Values estimated by a neural network for materials that may not exist (not simulated directly).

| Compound | Space group | Functional | Reflectance (450 nm) [%] |
|---|---|---|---|
| ZnTi3Pd12 | P4/mmm, #123 | ML-r2SCAN meta-GGA | 62.3 |
| Ca2Cu7 | R-3m, #166 | ML-r2SCAN meta-GGA | 54.9 |
| Ag2Sb | Pnma | ML-r2SCAN meta-GGA | 57.2 |
| La2RuAgC | P4/mmm, #123 | ML-r2SCAN meta-GGA | 48.9 |
| Np5SnS4 | I4/mmm, #139 | ML-r2SCAN+rVV10 | 34.0 |
| Pd9Au2In | P4/mmm | ML-r2SCAN meta-GGA | 57.4 |
| Sc3Zn4Ge4 | Immm, #71 | ML-r2SCAN meta-GGA | 51.9 |
| V2AuB2 | Cmmm | ML-r2SCAN meta-GGA | 49.5 |